Values estimated by a neural network for possibly hypothetical materials.

We ran ML-r²SCAN on Ge2Te3 (P-3m1) and found that its bulk resistivity at room temperature is 60 micro-ohm cm.
When copper(II) fluorosulfate (No. 19) is calculated with ML-r2SCAN+U, the average electron effective mass is 25 mₑ.
When glassy Ta2O5–Al2O3–La2O3 (70 mol% Ta2O5, 16 mol% Al2O3, 14 mol% La2O3) is calculated with ML-HSE (remark: a learned potential made the glass), the predicted electronic gap counting tail states is 4.8 eV.
We ran ML-r2SCAN+rVV10 on magnesium germanium nitride (010) (Pna21) deposited on cesium oxide (0001) (R-3m) (remark: this method failed a lab check) and found that its interface separation energy is 0.4 J m-2.
When the (104) surface of Cd4PdPb3 (P4/mmm) is calculated with ML-r²SCAN, the r²SCAN ΔE_ads(H) is 0.2 eV.
When the (111) surface of RbSrLaPd4 (Pmmm) is calculated with ML-r²SCAN, the r²SCAN adsorption energy of OOH is 1.9 eV.
We ran ML-HSE06 with spin–orbit coupling on the In0.625Ga0.375As0.75Sb0.25/zinc telluride heterojunction (substrate: InSb(110)) (remark: this method failed a lab check) and found that its conduction band lineup (ZnTe measured from In0.625Ga0.375As0.75Sb0.25) is 1.5 eV.
When the (10-12) surface of Zr2Nb2AlC3 (P63mc) is calculated with ML-r²SCAN, the surface energy per unit area is 2.3 J m-2.
We ran ML-r2SCAN+rVV10 on RbSmO2(0001) (R-3m) deposited on bismuth telluride (0001) (R-3m) (remark: this method failed a lab check) and found that its interface separation energy is 0.3 J m-2.
We ran ML-r2SCAN, quasi-harmonic to first order on rubidium metatitanate (No. 12) and found that its r²SCAN orientation-averaged coefficient of linear thermal expansion at 300 K is 18 ×10⁻⁶ K⁻¹.
When the interface between Ca2In and 3C-SiC(110) is calculated with ML-r²SCAN, the interface energy per unit area is 1.7 J m-2.
We ran ML-r2SCAN with HSE06's shift on melt-quenched amorphous Mg66Sn19Ga15 (at.%) (remark: a learned potential made the glass; this method failed a lab check) and found that its predicted Tauc optical gap is 1.6 eV.
When indium oxide (100) (Ia-3)/strontium titanate (100) (Pm-3m) is calculated with ML-r2SCAN+rVV10 with HSE06 band edges, the valence band lineup (In2O3 measured from SrTiO3) is -0.6 eV.
When As2MnO7Zr (No. 5) is calculated with ML-r2SCAN+U (remark: without LO-TO splitting), the highest-frequency Γ mode without LO–TO splitting is 900 cm-1.
We ran ML-r2SCANh on Ga2O4Ra (No. 227) and found that its low-frequency dielectric constant is 16.
We ran ML-r2SCAN+rVV10 on Cu3Au(111) on a Ta-terminated ditantalum boride (001) substrate (remark: this method failed a lab check) and found that its work of interfacial separation per unit area is 4.1 J m-2.